ML-r²SCAN+rVV10 predicts that LaSi$_2$P$_6$ in Cmc2$_1$ has an isotropic average of the lattice thermal conductivity tensor at 300 K without isotopic disorder (phonon Boltzmann equation, r2SCAN meta-GGA) of 5.7 W m⁻¹ K⁻¹.
ML-r²SCAN+rVV10 gives bilayer CuCl(OH) (remark: this method failed a lab check) a W$_{sep}$ of 0.449 J m-2.